# Approximate values from a learned model (not simulated directly)

Calculations on triclinic LiYAg15Al7B8O32 (space group P1, #1) with ML-r2SCAN yield a bulk modulus K of 139 GPa.

With ML-r2SCAN, we obtain for Ba6AgAu23 (space group R3m) a bulk modulus K of 77 GPa.